RhMnSi | ML-estimated T_m | 1853 K
RT ML-estimated melting temperature of Rb2SBr6: 1078 kelvin
The ML-estimated temperature of fusion of NdSr (Cmcm, #63) is generally given as 1100 kelvins.